Estimates from a network trained on simulations for real and hypothetical materials (not simulated directly)

AuIn2 on CdZnTe2(001)
functional: ML-r²SCAN
energy per unit interface area: 0.49 J/m^2

Ta2Co on Si(111), with segregated As
functional: ML-r²SCAN
energy per unit interface area: 0.24 J/m^2

NiAs2–GaAs(110) interface
functional: ML-r²SCAN
energy per unit interface area: 1.03 J/m^2

LaB6–c-BN(001) interface
functional: ML-r²SCAN
energy per unit interface area: 4.20 J/m^2

Sc–Ga2AsP(110) interface
functional: ML-r²SCAN
energy per unit interface area: -3.15 J/m^2

ZrGe2–In2AsP(110) interface
functional: ML-r²SCAN
energy per unit interface area: 0.35 J/m^2

Re–ZnO(10-10) interface
functional: ML-r²SCAN
energy per unit interface area: 2.15 J/m^2

VGe2–InGaP2(001) interface
functional: ML-r²SCAN
energy per unit interface area: 0.93 J/m^2